Estimated by a model fitted to DFT

NbSi2(0001) grown on Sr3V2O8(0001) was studied in ML-estimated r²SCAN+rVV10 (remark: this method failed a lab check: work of separation), where its work of separation per unit area equals 0.93 J/m^2.
Within ML-estimated r²SCAN+rVV10, Fm-3m YH2(110) on P63/mmc Li3P(0001) (remark: this method failed a lab check: work of separation) is found to have a work of separation per unit area of 1.37 J/m^2.
AgYTe2(001) grown on OsAl2(001) was studied in ML-estimated r²SCAN+rVV10, where its work of separation per unit area equals 0.93 J/m^2.
NiSi(001) grown on Cr3C(010) was studied in ML-estimated r²SCAN+rVV10, where its work of separation per unit area equals 4.74 J/m^2.
Fm-3m PbS(100) on Pm-3m SrZrO3(100) was studied in ML-estimated r²SCAN+rVV10, where its work of separation per unit area equals 1.33 J/m^2.
Within ML-estimated r²SCAN+rVV10, TaSi2(0001) grown on PdSb2(111) is found to have a work of separation per unit area of 3.01 J/m^2.
Within ML-estimated r²SCAN+rVV10, Mg(0001) grown on ZnO2H2(010) (remark: this method failed a lab check: work of separation) is found to have a work of separation per unit area of 1.33 J/m^2.
TmIn3(111) grown on NiGe(011) was studied in ML-estimated r²SCAN+rVV10, where its work of separation per unit area equals 2 J/m^2.
Within ML-estimated r²SCAN+rVV10, In(101) on BeAl2O4(101) (olivine structure) (remark: this method failed a lab check: a work of adhesion's change between two substrates) is found to have an interface separation energy of 0.71 J/m^2.
Within ML-estimated r²SCAN+rVV10, RuAl(100) grown on Mg3P2(100) (remark: this method failed a lab check: work of separation) is found to have a work of separation per unit area of 3.52 J/m^2.
Within ML-estimated r²SCAN+rVV10, MnPd(110) grown on Ge(111) (remark: this method failed a lab check: work of separation) is found to have a work of separation per unit area of 2.33 J/m^2.
Ta3B2(100) grown on IrGe4(10-11) was studied in ML-estimated r²SCAN+rVV10, where its work of separation per unit area equals 3.84 J/m^2.
Within ML-estimated r²SCAN+rVV10, InBi(001) grown on Li(100) is found to have a work of separation per unit area of 1.25 J/m^2.
Pt6Si5(001) grown on bcc W(100) was studied in ML-estimated r²SCAN+rVV10, where its work of separation per unit area equals 5 J/m^2.
Within ML-estimated r²SCAN+rVV10, P63mc InN(10-10) on Pbca ZnAs(001) is found to have a work of separation per unit area of 1.78 J/m^2.
Within ML-estimated r²SCAN+rVV10, R-3c LaAlO3(10-14) on P21/c LaTaO4(001) is found to have a work of separation per unit area of 1.79 J/m^2.
Within ML-estimated r²SCAN+rVV10, 1T'-MoTe2(001) grown on ScVO4(100) (remark: this method failed a lab check: work of separation) is found to have a work of separation per unit area of 0.37 J/m^2.
Hf2Si(101) grown on ZrGe(010) was studied in ML-estimated r²SCAN+rVV10, where its work of separation per unit area equals 3.04 J/m^2.
Within ML-estimated r²SCAN+rVV10, Ni2In3(01-11) grown on MoSi2(101) is found to have a work of separation per unit area of 2.23 J/m^2.
Be(10-10) grown on MnPt(110) was studied in ML-estimated r²SCAN+rVV10, where its work of separation per unit area equals 3.88 J/m^2.
Within ML-estimated r²SCAN+rVV10, TiO2(110) (P42/mnm) grown on InTaO4(010) is found to have a work of separation per unit area of 0.55 J/m^2.
Po(100) grown on Ni3N(0001) was studied in ML-estimated r²SCAN+rVV10, where its work of separation per unit area equals 2.23 J/m^2.
LiNbO2(0001) grown on Ca3VN3(010) was studied in ML-estimated r²SCAN+rVV10, where its work of separation per unit area equals 1.48 J/m^2.
TiAl3(001) grown on Mg(0001) was studied in ML-estimated r²SCAN+rVV10, where its work of separation per unit area equals 2.21 J/m^2.